# Properties predicted by machine learning (not calculations)

[ML-r2SCAN] hexagonal MoPd3Tc3 in P6_3/m: volume-specific absorption cross-section σ_abs/V of a small sphere in H₂O (400–700 nm) = 7.95 μm²/μm³
[ML-r²SCAN+rVV10 with HSE06 band edges] hexagonal cadmium sulfide (0001)A covered by cubic hafnium nitride (100) (remark: this method failed a lab check): p-type barrier height = 2.29 eV